Machine-learning estimates, not calculations

estimated HSE06 gives a nearest-neighbor pair of Te substituting for O and a N atom occupying an O site in HfO2 in Pca21 a binding energy (positive if they attract) (N_O(+1) + Te_O(+2) → N_O–Te_O(+3)) of 1.96 eV.